Machine-learning estimates, not calculations

θ-Al2O3 [C2/m], As substituting for Al directly beside one Cd atom in place of a host Al atom by ML-estimated HSE06 → binding energy evaluated at mid-gap 1.03 eV
α-quartz SiO2, complex of Be at a Si site and an extra, interstitial H atom by estimated HSE06 → E_B (neutral) 6.05 eV
cubic diamond (C), Cl on C's site next to N on C's site by surrogate HSE06 → binding energy in the neutral charge state 3.9 eV
germanium, complex of carbon replacing a germanium atom and selenium on the germanium site by ML-predicted HSE06 → binding energy (positive if they attract) (C_Ge(0) + Se_Ge(+2) + e⁻ → C_Ge–Se_Ge(+1)) 0.19 eV
rutile SnO2, Mg_Sn substitutional defect immediately neighbouring a single Lu atom replacing Sn by surrogate HSE06 → reaction energy gain for Lu_Sn(-1) + Mg_Sn(-2) → Lu_Sn–Mg_Sn(-3) -0.74 eV
wurtzite ZnO [P63mc], one N atom in an interstitial position directly beside substitutional In on the Zn site by ML-predicted HSE06 → binding energy (positive if they attract) (In_Zn(+1) + N_i(0) → In_Zn–N_i(+1)) 0.05 eV
cubic GaAs, nearest-neighbour pair of Sc at a site normally held by Ga and Se at a site normally held by As by ML-HSE06 → complex binding energy with E_F at mid-gap 0.18 eV
cubic Sc2O3 [Ia-3], complex of Si substituting for O and a Cr atom at an interstitial site by ML-estimated HSE06 → association energy for Si_O(+6) + Cr_i(+2) → Si_O–Cr_i(+8) -2.06 eV
beta-Si3N4, calcium at a silicon site beside substitutional boron on the silicon sublattice by ML-predicted HSE06 → binding energy (positive if they attract) (between neutral defects) 1.5 eV
β-Ga2O3 [C2/m], Mo on Ga's site next to Sn on Ga's site by ML-predicted HSE06 → binding energy when E_F lies at mid-gap -0.37 eV
monoclinic ZrO2 [P21/c], W on Zr's site next to interstitial vanadium (V, which isn't a vacancy) by ML-HSE06 → binding energy (positive if they attract) (W_Zr(-1) + vanadium_i(0) → W_Zr–vanadium_i(-1)) 1.04 eV
wurtzite GaN, Hf at a site normally held by Ga and one Be atom in place of a host Ga atom side by side by ML-estimated HSE06 → binding energy of the neutral pair 3.38 eV